Estimates from a network trained on simulations for known or invented materials (not simulated directly)

We ran ML-r²SCAN on YScMgAl (F-43m) and found that its formation enthalpy is -0.28 eV per atom.
We ran an ML model of a learned potential on a-Si0.75Ta0.25OxNy (N/(N+O) = 0.17) and found that its density ρ is 3.67 g cm⁻³.
When Se_i in Ag3VSe4 (P-43m, cubic) is calculated with ML-r2SCAN with HSE06 band edges (remark: further charges may be stable), the (0/+) defect level above the top of the valence band is 0.08 eV.
We ran ML-r²SCAN on a-SiO2/a-HfO2 (oxide layer: 50% Mo + 50% Y) (remark: a learned potential made the glass; this method failed a lab check; the HfO2 is largely crystalline) and found that its ΔV_th is -0.257 V.
We ran ML-r²SCAN on HfZrGeO6 (P321, trigonal) and found that its K_0 is 218 GPa.
When a dilute Mn impurity in Cu is calculated with ML-r²SCAN, the solution energy E_sol (elemental solute reference) is 0.16 eV.
When Sc4IrBi (P21/m, monoclinic) is calculated with ML-r²SCAN, the estimated E_gap is 0.00 eV.
We ran ML-r²SCAN on La4As5P5Pd3Pt3 (P-3m1, trigonal) and found that its elastic shear modulus is 47.0 GPa.
When Mn4TcF14 (Amm2) is calculated with ML-r²SCAN, the K_0 is 71 GPa.
We ran ML-r²SCAN on Ta3B4 on Si(001), with segregated B and found that its interfacial energy σ is 1.62 J/m2.
When Cu3Au(111) on Zr-terminated SrZrO3(010) is calculated with ML-r2SCAN+rVV10 with HSE06 band edges, the Schottky barrier to the conduction band is 2.17 eV.
We ran ML-r2SCAN+U on RaNiTe3 (P63/mmc) and found that its formation enthalpy is -0.83 eV per atom.